Machine-learning estimates, not calculations

Pnma Sb2Se3(100) on P4/nmm CaHBr(001) by ML-predicted r2SCAN+rVV10 => ideal work of separation 0.2 J/m^2
P-43m Cu3TaS4(100) on P4/nmm SrTiN2(001) by ML-predicted r2SCAN+rVV10 => ideal work of separation 1.3 J/m^2
film of ScVO4(100) [I41/amd] on TiO2(110) [P42/mnm] by ML-predicted r2SCAN+rVV10 => ideal work of separation 0.8 J/m^2
Ti(0001)/RuO2(101) by ML-predicted r2SCAN+rVV10 (remark: this method has passed no lab check, and failed one on pairs that react) => ideal work of separation 7.1 J/m^2
film of RhSi(100) [P213] on CuAl2(211) [I4/mcm] by ML-predicted r2SCAN+rVV10 => ideal work of separation 2.7 J/m^2
film of Ta5B6(010) [Cmmm] on LaZn(110) [Pm-3m] by ML-predicted r2SCAN+rVV10 => ideal work of separation 3.3 J/m^2
P63mc CdS(10-10) on Immm Sr2PdO3(001) by ML-predicted r2SCAN+rVV10 => ideal work of separation 0.7 J/m^2
film of Ti2GaC(0001) [P63/mmc] on FePt(001) [P4/mmm] by ML-predicted r2SCAN+rVV10 => ideal work of separation 5.1 J/m^2
film of TbHg(110) [Pm-3m] on FeNi(001) [P4/mmm] by ML-predicted r2SCAN+rVV10 => ideal work of separation 3.1 J/m^2
film of HoRh(100) [Pm-3m] on InGaO3(10-12) [P63/mmc] by ML-predicted r2SCAN+rVV10 (remark: this method failed a lab check: work of separation) => ideal work of separation 3.8 J/m^2
Rh(001)/rutile-type SiO2(100) by ML-predicted r2SCAN+rVV10 (remark: this method failed a lab check: a work of adhesion's change between two substrates) => ideal work of separation 0.5 J/m^2
film of MgPd(111) [Pm-3m] on TaB2(10-11) [P6/mmm] by ML-predicted r2SCAN+rVV10 => ideal work of separation 2.6 J/m^2
film of Rh(111) [Fm-3m] on CsF(110) [Fm-3m] by ML-predicted r2SCAN+rVV10 (remark: this method failed a lab check: work of separation) => ideal work of separation 0.6 J/m^2
Fd-3m NdMg2(111) on R-3 ZnTiO3(0001) by ML-predicted r2SCAN+rVV10 (remark: this method failed a lab check: work of separation) => ideal work of separation 2.3 J/m^2
film of Pt2Te3(0001) [R-3m] on HfMo2(111) [Fd-3m] by ML-predicted r2SCAN+rVV10 => ideal work of separation 2.3 J/m^2
film of Au(100) [Fm-3m] on SnTe(110) [Fm-3m] by ML-predicted r2SCAN+rVV10 (remark: this method failed a lab check: work of separation) => ideal work of separation 1.2 J/m^2
film of NiSi3P4(102) [I-42m] on Lu2Ti2O7(110) [Fd-3m] by ML-predicted r2SCAN+rVV10 => ideal work of separation 0.6 J/m^2
film of ZrN(100) [Fm-3m] on MgAg(110) [Pm-3m] by ML-predicted r2SCAN+rVV10 => ideal work of separation 1.6 J/m^2
film of GeO2(10-10) [P3121] on NaScO2(0001) [R-3m] by ML-predicted r2SCAN+rVV10 => ideal work of separation 1.3 J/m^2
Pb(001)/PtSi(011) by ML-predicted r2SCAN+rVV10 (remark: this method has passed no lab check, and failed one on pairs that react) => ideal work of separation 1.4 J/m^2
I4/mcm Hf2Ge(101) on I-42d ZnGeP2(100) by ML-predicted r2SCAN+rVV10 (remark: this method failed a lab check: work of separation) => ideal work of separation 2.3 J/m^2
Pnnm Zr2Se(010) on Pm-3m VTc(111) by ML-predicted r2SCAN+rVV10 => ideal work of separation 3.7 J/m^2
film of Al(111) [Fm-3m] on NdHg(111) [Pm-3m] by ML-predicted r2SCAN+rVV10 => ideal work of separation 2 J/m^2
film of LaAlO3(01-12) [R-3c] on RbF(100) [Fm-3m] by ML-predicted r2SCAN+rVV10 => ideal work of separation 0.6 J/m^2
Fd-3m Ge(100) on Pca21 CoAsS(010) by ML-predicted r2SCAN+rVV10 => ideal work of separation 1.7 J/m^2
film of PdCu3(100) [Pm-3m] on PtS2(0001) [P-3m1] by ML-predicted r2SCAN+rVV10 (remark: this method failed a lab check: work of separation) => ideal work of separation 1.6 J/m^2
film of YPd3(110) [Pm-3m] on Sc2Te3(001) [Fddd] by ML-predicted r2SCAN+rVV10 (remark: this method failed a lab check: work of separation) => ideal work of separation 1.9 J/m^2
film of TbHg(110) [Pm-3m] on Li2CeP2(0001) [P-3m1] by ML-predicted r2SCAN+rVV10 (remark: this method failed a lab check: work of separation) => ideal work of separation 1.2 J/m^2
film of ZrGe2(001) [Cmcm] on HgIn(01-12) [R-3m] by ML-predicted r2SCAN+rVV10 => ideal work of separation 1.3 J/m^2
film of PtAl(111) [P213] on Y2BiO2(101) [I4/mmm] by ML-predicted r2SCAN+rVV10 => ideal work of separation 2 J/m^2
Fm-3m LaH2(111) on R-3m PtCoO2(01-12) by ML-predicted r2SCAN+rVV10 => ideal work of separation 2.7 J/m^2
film of Al(111) [Fm-3m] on Mo(100) [Im-3m] by ML-predicted r2SCAN+rVV10 => ideal work of separation 4.6 J/m^2